Properties predicted by machine learning for possibly hypothetical materials (not simulated directly):

With ML-DFT-HSE06, we obtain for Na3BN2 (space group P4_2/mnm) a below-bandgap Fresnel reflectance of 0.071. Calculations on InLa7Te4Se4F8 (space group P1) with ML-DFT-r2SCAN yield a below-bandgap Fresnel reflectance of 0.187. With ML-DFT-HSE06, we obtain for Al9CrO12(GaO3)2 (space group P1) a below-bandgap Fresnel reflectance of 0.075. With ML-DFT-r2SCAN, we obtain for Bi5Sr3P2IO16 (space group P-1) a below-bandgap Fresnel reflectance of 0.119. With ML-DFT-HSE06, we obtain for ZnCdSeS (space group Pna2_1) a below-bandgap Fresnel reflectance of 0.163. Calculations on Ga2MgTe4 (space group Pc) with ML-DFT-HSE06 yield a below-bandgap Fresnel reflectance of 0.212. With ML-r2SCAN and r2SCAN+rVV10, we obtain for Ba10CaAg2Sb6P5 (space group P-1) a below-bandgap Fresnel reflectance of 0.284. With ML-DFT-HSE06, we obtain for TlH2AsO3 (space group Pna2_1) a below-bandgap Fresnel reflectance of 0.079.